Estimates, from a fitted model

For each compound: ML-estimated band gap [eV]; ML-estimated bulk modulus B [GPa]
Al₁.₀₄In₀.₉₆Se₃ (aluminum indium selenide) 2.4, 34.3
Eu₃AlP₄ (europium aluminum phosphide) 0.77, 58
Nd₂W₀.₈Te₀.₂O₆ 3.6, 138
FeSrClO₂ 2.1, 65
Cu2ZnSn0.4Ge0.6S4 1.8, 78
Pb₀.₀₅Ba₀.₉₅F₂ (lead barium fluoride) 8.4, 56
Ca₂VIrO₆ (calcium vanadium iridium oxide) 0.58, 178
Ca5Si2Se0.1S0.9O12 6.1, 89
Zn₀.₂₄Mg₀.₇₆Al₂O₄ (zinc magnesium aluminum oxide) 7.4, 203
Na₂BaSiS₄ (I4̄2d, no. 122) 4.3, 35.9
Sr₅In₈Cu₄O₂₁ (strontium indium copper oxide) 2.1, 134
TlSbP₂S₇ 2.2, 18.4
In0.5P0.5Ga0.6As0.4 1.4, 72
Ca₂NiRe₀.₀₆Os₀.₉₄O₆ 0.38, 167
TlBiSe₂O₈ 3.4, 47.7
Rb₀.₀₄Sn₀.₉₆S (rubidium tin sulfide) 1.2, 33.3
K₂YCu₃Te₄ (potassium yttrium copper telluride) 1.2, 31.8
Ta₀.₃Nb₀.₇SbO₄ 3.1, 79
Sn₀.₄₁Ge₀.₅₉S 1.4, 37.1
Cd0.7Ba0.3Se 2.2, 41.5
BaNa₁.₉₄K₀.₀₆SnS₄ 3.2, 28.8
Ga₀.₂Sb₁.₈Te₀.₃ 0.40, 40.8
Ba₀.₉₉₉Eu₀.₀₀₁ClBr 6.9, 31.7
Ni₂H₈OsPt 2.5, 111
Al0.12Ga0.38In0.5As0.95P0.05 (F-43m) 1.0, 68
Al₀.₈₁Ga₁.₁₉O₃ (aluminum gallium oxide) 5.9, 209
La₃SbSe₃ (C2/m, no. 12) 0.9, 59
AsAuSe₄ 1.2, 19.2
RbTl₄S₃ (rubidium thallium sulfide) 1.5, 19.5
FeSbS3O9 2.8, 33.5
C3S7.6Sb0.4 2.7, 8.8
Cs₀.₉₄Rb₀.₀₆SnI₃ (cesium rubidium tin iodide) 1.3, 14.4